According to ML-r2SCAN, Cu7Mn [C2/m] has a ferromagnetic stabilization energy relative to the lowest competing magnetic order of -20 meV per magnetic atom.

At the ML-r2SCAN level, In3MoBa2Ge4 [P-4m2] shows an energy of the lowest-lying plasmon of 12.2 eV.

At the ML-r2SCAN+rVV10 level, UCs2O2I4 [C2/m] shows an elastic tensor component C33 of 22 GPa.

At the ML-r2SCAN+rVV10 level, P63mc MoN(10-10)/R-3m Bi2Te2S(0001) shows an interface dipole barrier of 0.10 eV.